lutetium vanadium nitride (Lu₂V₃N₇) [No. 113]
functional: ML-HSEsol
predicted band gap: 1.56 eV

CdZnSi₂P₄ [No. 82]
functional: ML-r²SCAN
average lattice thermal conductivity κ_L at 300 K without isotope scattering (Boltzmann transport equation, r2SCAN): 16.1 W m-1 K-1

melt-quenched amorphous silicon lanthanum barium oxide (Si₀.₆₈La₀.₁₈Ba₀.₁₄O₁.₇₇)
functional: ML-r2SCAN+rVV10
remark: a learned potential made the glass
E: 63 GPa

Sr₁₂Ga₃Si₆Ge₂B₉ [No. 10]
functional: ML-r²SCAN
predicted band gap: 0.00 eV

Fd3̄m ZnGa₂O₄(100) deposited on Pm3̄n Nb₃Au(100)
functional: ML-r2SCAN+rVV10
remark: this method failed a lab check
interfacial work of separation: 4.05 J/m2

interface between NbIr and O-terminated diamond(111)
functional: ML-r2SCAN with HSE06 band edges
remark: this method failed a lab check
electron barrier height: 3.78 eV

bilayer V₂As
functional: ML-r2SCAN+rVV10
remark: this method failed a lab check
work of adhesion: 0.451 J/m2

β-AlGaO3/β-AlIn0.5Ga0.5O3 on β-Al0.25Ga1.75O3(−201)
functional: an ML model of a dielectric-dependent hybrid with spin–orbit coupling
remark: this method failed a lab check
conduction band discontinuity ΔE_c (positive if higher in β-AlIn₀.₅Ga₀.₅O₃): -0.61 eV

RuB₂(110) (ruthenium diboride type)–W(110) interface
functional: ML-r2SCAN+rVV10
remark: this method failed a lab check
interfacial work of separation: 5.14 J/m2

a-Co-B-Hf (23 at.% B and 5 at.% Hf, balance Co)
functional: ML-r²SCAN
remark: a learned potential made the glass
ρ: 8.95 g cm⁻³

BaYIn3PbSe6 [Cmc21], Y vacancy, in the growth that favours it most
functional: ML-r2SCAN+rVV10 with HSE06 band edges
remark: further charges may be stable
formation energy with the Fermi level at midgap: 0.13 eV

Nb3Ge on ZnO(10-10)
functional: ML-r2SCAN with HSE06 band edges
remark: this method failed a lab check
electron barrier height: -0.09 eV

Zr-terminated SrZrO₃(101) (orthorhombic perovskite type)–Pb(111) interface
functional: ML-r2SCAN+rVV10
remark: this method failed a lab check
interfacial work of separation: 0.58 J/m2

Sr2CuF6 [Cmce]
functional: ML-HSE06
high-frequency relative permittivity: 2.18

amorphous S71Ti20Y9 oxide
functional: ML-r²SCAN
remark: a learned potential made the glass
form. energy: -2.32 eV per atom

Cs₃P₂Cl₉ [No. 52]
functional: ML-r2SCAN and r2SCAN+rVV10
high-frequency relative permittivity: 3.36

Al0.6875Ga0.3125As0.5625P0.4375/Al0.625Ga0.375P on Si0.25Ge0.75(001)
functional: ML-HSE06 with spin–orbit coupling
remark: this method failed a lab check
valence band discontinuity ΔE_v (positive if higher in Al₀.₆₈₇₅Ga₀.₃₁₂₅As₀.₅₆₂₅P₀.₄₃₇₅): 0.15 eV

β-(Al₀.₂₅Ga₀.₇₅)₂O₃/β-Al₀.₅In₀.₂₅Ga₁.₂₅O₃ on a (010) β-AlIn₀.₅Ga₀.₅O₃ substrate
functional: an ML model of a dielectric-dependent hybrid with spin–orbit coupling
remark: this method failed a lab check
valence band discontinuity ΔE_v (positive if higher in β-Al₀.₅Ga₁.₅O₃): -0.01 eV

NaF(110) (rock salt type)–Cu(001) interface
functional: ML-r2SCAN+rVV10
remark: this method failed a lab check
interfacial work of separation: 0.57 J/m2

P4/nmm SrTiN₂(001) with a Fm3̄m TiC(100) overlayer
functional: ML-r2SCAN+rVV10 with HSE06 band edges
remark: this method failed a lab check
electron barrier height: 0.48 eV

I4/mmm TiAl₃(112) deposited on Pnma PtGe(001)
functional: ML-r2SCAN+rVV10
remark: this method failed a lab check
interfacial work of separation: 2.51 J/m2

P3̄1m CdAs₂O₆(101̄0) on a P6₃/mmc WS₂(0001) substrate
functional: ML-r2SCAN+rVV10 with HSE06 band edges
valence band discontinuity ΔE_v (positive if higher in CdAs₂O₆): -4.26 eV

Hg₀.₁₈₇₅Zn₀.₂₅Cd₀.₄₃₇₅Mg₀.₁₂₅Te/InSb on a (001) Zn₀.₃₇₅Cd₀.₆₂₅Te substrate
functional: ML-HSE06 with spin–orbit coupling
remark: this method failed a lab check
valence band discontinuity ΔE_v (positive if higher in Hg₀.₁₈₇₅Zn₀.₂₅Cd₀.₄₃₇₅Mg₀.₁₂₅Te): -0.73 eV

Ag₃ReO₄Se (100) [No. 198]
functional: ML-r2SCAN+U+rVV10
E_vac − E_VBM: 6.28 eV

R3̄m Ba₃P₂O₈(0001) on an I4̄2d CuBSe₂(110) substrate
functional: ML-r2SCAN+rVV10 with HSE06 band edges
valence band discontinuity ΔE_v (positive if higher in Ba₃P₂O₈): 0.01 eV

InBa on amorphous Al2O3
functional: ML-r²SCAN
remark: a learned potential made the glass; this method failed a lab check
EWF: 3.26 eV

Ba6InSn9Sb3Au2 [Pmm2]
functional: ML-r²SCAN
plasma energy ħω_p: 2.89 eV

MgIrGd2O4 [P2/m]
functional: ML-r²SCAN
remark: without LO-TO splitting
highest phonon wavenumber at q = 0 (without LO–TO splitting): 606 1/cm

melt-quenched amorphous Se-B-Te (11 at.% B and 6 at.% Te, balance Se)
functional: ML-r²SCAN
remark: a learned potential made the glass
ε_s: 9.3

melt-quenched amorphous Mg-Hf-N-H (17 at.% Hf, 11 at.% N and 7 at.% H, balance Mg, density 2.366 g/cm³)
functional: ML-r2SCAN+rVV10
remark: a learned potential made the glass
energy of formation from the elements: -0.13 eV per atom

titanium iron silver oxide (Ti₁₉FeAg₅O₃₄) [No. 61]
functional: ML-r2SCAN+U
electron effective mass: 5.7 m_0

melt-quenched amorphous As-Ge-Te-Se (29 at.% Ge, 23 at.% Te and 13 at.% Se, balance As)
functional: ML-r2SCAN with HSE06's shift
remark: a learned potential made the glass; this method failed a lab check
predicted Tauc-plot optical bandgap: 0.68 eV